Compound, Space group, Functional, Result
VCu₅O₆, "C2/m, no. 12", ML-r2SCAN+U and HSE06, ν of the strongest IR band 486 cm⁻¹
CeFr₂Br₄Cl₂, "C2/m, no. 12", ML-r2SCAN+rVV10, electron effective mass mn* (density of states) 40 m_e
Ba₆Al₂GePt₄Rh₂, "Pmma, no. 51", ML-r2SCAN+rVV10, resistivity scaling figure of merit ρλ for the best axis 27.8 ×10⁻¹⁶ Ω m²
BiPtGeAl₂, "I4mm, no. 107", ML-r2SCAN, reflectivity at 550 nm 56.2 %
Y₃As₂Ni, "P-3m1, no. 164", ML-r2SCAN, dip position in the reflection spectrum 582 nm
CuAc₂SbO₆, "P2₁/c, no. 14", ML-HSE06, predicted energy gap including spin-orbit interaction 2.20 eV
HfTi3CN3, Pm-3m, ML-r2SCAN, heat of formation with spin-orbit effects included -1.69 eV per atom
Mo₃CIn, "Cmcm, no. 63", ML-r2SCAN, C_abs/V of a small sphere in water (400–700 nm) 11.5 μm²/μm³
Si2NbCo9, P4/mmm, ML-r2SCAN, cohesive energy with SOC 4.90 eV per atom
NiCa₆O₅, "P6₃/mcm, no. 193", ML-r2SCAN, bulk modulus under hydrostatic loading 95 GPa
MoTa₂Ca₆O₉, "P4/mmm, no. 123", ML-r2SCAN, modulus of elasticity in tension 238 GPa
SrAu4Sn, F-43m, ML-r2SCAN, cohesive energy with SOC 3.61 eV per atom